Task: estimate the ML-r2SCAN+rVV10 result for a (01-12) slab of ordered Ba0.5Ca0.5O (space group R-3m).
Answer: ionization potential 3.3 eV